Learned estimates of DFT results for materials that may not exist

Calculations on a Fm-3m NaF(100)/I-42m Zr3GeO8(101) stack with ML-r2SCAN+rVV10 with HSE06 band edges yield a barrier height for holes going from the film to the substrate of -2.49 eV.
Calculations on the (11-20) surface of Cu2TeS [R3m] with ML-r2SCAN yield a surface energy of 0.34 J m-2.
With ML-r2SCAN, we obtain for monoclinic V7Th3 [P21/m, No. 11] an E_form of 0.10 eV/atom.
With ML-r2SCAN+rVV10, we obtain for the P63mc AlN(10-10)/I4/mmm Bi2O2Se(112) interface (remark: this method failed a lab check) a work of separation of 1.55 J m-2.
With ML-r2SCAN, we obtain for an orthorhombic SrPbGeO4(100) slab [P212121, No. 19] a valence band maximum below the vacuum level of 5.91 eV.
With ML-r2SCAN, we obtain for orthorhombic PdPt8In2 [Immm, No. 71] a modulus of rigidity (G) of 55 GPa.
With ML-r2SCAN+rVV10, we obtain for the I-4 Ni3P(110)/Fm-3m PmPo(100) interface (remark: this method failed a lab check) a work of separation of 1.80 J m-2.
Calculations on the junction between La0.5Bi0.5Al0.75Sc0.25O3 and LaGa0.5Sc0.5O3, coherently strained to (001)-oriented La0.5Bi0.5Lu0.5Sc0.5O3 with an ML model of a dielectric-dependent hybrid + SOC (remark: this method failed a lab check) yield a barrier height for holes going from the first layer to the second layer of 0.26 eV.